TaFS2 in No. 160
functional: ML-r²SCAN+rVV10
m* of holes parallel to the (001) plane: 1.4 mₑ

Ca4Sb2O in No. 139
functional: ML-r²SCAN+rVV10
m* of holes parallel to the (001) plane: 0.4 mₑ

Rb5Na7LaBi3Br24 in P42/mcm
functional: ML-r²SCAN+rVV10
m* of holes parallel to the (001) plane: 5 mₑ

MgAl2Se4 in No. 111
functional: ML-r²SCAN+rVV10
m* of holes parallel to the (001) plane: 1.0 mₑ

NaGe2(AsO4)3 in No. 167
functional: ML-DFT-r2SCAN
m* of holes parallel to the (001) plane: 2.5 mₑ

ScBiCr2O6 in No. 146
functional: ML-r²SCAN+U
m* of holes parallel to the (001) plane: 4 mₑ

GdHI2 in No. 194
functional: ML-r²SCAN+rVV10
m* of holes parallel to the (001) plane: 1.2 mₑ

Fr2AsBr4 in No. 139
functional: ML-r²SCAN+rVV10
m* of holes parallel to the (001) plane: 0.4 mₑ

Ba3Al3P5 in No. 167
functional: ML-r²SCAN+rVV10
m* of holes parallel to the (001) plane: 2.2 mₑ

SrRhF6 in No. 149
functional: ML-DFT-r2SCAN
m* of holes parallel to the (001) plane: 15 mₑ

Rb2Ba4SiH6O7 in No. 121
functional: ML-DFT-r2SCAN
m* of holes parallel to the (001) plane: 4 mₑ

CsSr2F5 in No. 139
functional: ML-r²SCAN+rVV10
m* of holes parallel to the (001) plane: 6 mₑ

TbAgS2 in P3m1
functional: ML-DFT-r2SCAN
m* of holes parallel to the (001) plane: 0.9 mₑ

HfGe2W3O15 in No. 82
functional: ML-DFT-r2SCAN
m* of holes parallel to the (001) plane: 9 mₑ

Na6NiS4 in No. 186
functional: ML-DFT-r2SCAN
m* of holes parallel to the (001) plane: 12 mₑ

Tl2CoNiF6 in No. 123
functional: ML-r²SCAN+U
m* of holes parallel to the (001) plane: 5 mₑ

VHSe2 in No. 160
functional: ML-r²SCAN+rVV10
m* of holes parallel to the (001) plane: 1.1 mₑ

CsNa6NbO6 in No. 166
functional: ML-DFT-r2SCAN
m* of holes parallel to the (001) plane: 5 mₑ

TlAcSeTe in No. 160
functional: ML-r²SCAN+rVV10
m* of holes parallel to the (001) plane: 0.5 mₑ

Ba6N3BrF2 in P-3m1
functional: ML-r²SCAN+rVV10
m* of holes parallel to the (001) plane: 2.4 mₑ

LaHTe in P-6m2
functional: ML-DFT-r2SCAN
m* of holes parallel to the (001) plane: 0.5 mₑ

YBi2NiO6 in No. 146
functional: ML-r²SCAN+U
m* of holes parallel to the (001) plane: 6 mₑ

Cu2MgSiSe4 in No. 121
functional: ML-r²SCAN+rVV10
m* of holes parallel to the (001) plane: 0.9 mₑ

YIClF in R3m
functional: ML-r²SCAN+rVV10
m* of holes parallel to the (001) plane: 1.0 mₑ